Surrogate-model predictions

Compound; Functional; Remark; Work of separation (WoS) [J m-2]
Li2Se(111) with a PrHg(110) overlayer; estimated r2SCAN+rVV10; this method failed a lab check: work of separation; 0.66
Fm-3m NdTe(100) on P4/nmm LaOCl(001); estimated r2SCAN+rVV10; this method failed a lab check: work of separation; 0.37
Sn(101) with a Ta2Ni(211) overlayer; estimated r2SCAN+rVV10; -; 3.23
Nb4AlC3(0001) with a CrB4(101) overlayer; estimated r2SCAN+rVV10; -; 4.99
Pm-3m PrB6(111) on P-3m1 PtSe2(0001); estimated r2SCAN+rVV10; -; 0.62
P21/c GeS2(001) on Pnnm CaCl2(100); estimated r2SCAN+rVV10; -; 0.15
R-3m CaCN2(01-12) on F-43m ZnS(100); estimated r2SCAN+rVV10; -; 0.75
I4/mcm W5Si3(100) on P213 PdGa(100); estimated r2SCAN+rVV10; -; 2.76
BaCO3(100) with a Mg4Nb2O9(0001) overlayer; estimated r2SCAN+rVV10; -; 0.95
CuAu(001) with a HgIn(11-20) overlayer; estimated r2SCAN+rVV10; -; 2.29
P6322 Ni3N(0001) on P6222 NbSi2(0001); estimated r2SCAN+rVV10; -; 4.84
CuCl(110) with a Bi2Ru2O7(110) overlayer; estimated r2SCAN+rVV10; this method failed a lab check: work of separation; 0.78
tetragonal HfO2(100) with a TiSi2(021) [Cmcm] overlayer; estimated r2SCAN+rVV10; this method failed a lab check: work of separation; 0.98
Fd-3m Si(110) on Cmcm AgCuS(110); estimated r2SCAN+rVV10; -; 1.63
NdZn(111) with a Cu(100) overlayer; estimated r2SCAN+rVV10; -; 2.68
6H SiC(0001)A with a hexagonal MoS2(0001) overlayer; estimated r2SCAN+rVV10; -; 1.16
Fm-3m NbN(100) on Pm-3m CoGa(110); estimated r2SCAN+rVV10; -; 2.32
MgO(100) with a ThNi2(0001) overlayer; estimated r2SCAN+rVV10; this method failed a lab check: work of separation; 1.03
Mo5Ge3(110) with a Ta5Ge3(110) overlayer; estimated r2SCAN+rVV10; -; 4.72
Y2C(0001) with a LaRh2(111) overlayer; estimated r2SCAN+rVV10; -; 1.98
GaP(100) with a cubic ZnS(100) overlayer; estimated r2SCAN+rVV10; -; 2.5
CoPt(001) with an Ir2Si(010) overlayer; estimated r2SCAN+rVV10; -; 5.37
SrN6(001) with a BaPdS2(110) overlayer; estimated r2SCAN+rVV10; -; 0.33
P42/mnm CrO2(101) on P-3m1 CaI2(0001); estimated r2SCAN+rVV10; this method failed a lab check: work of separation; 0.29